# Output of a DFT surrogate for materials that may not exist (not simulated directly)

ML-r2SCAN predicts that a-SiO2-GeO2-CaO (molar ratio 53:28:19) (remark: a learned potential made the glass) has a static dielectric constant of 6.29.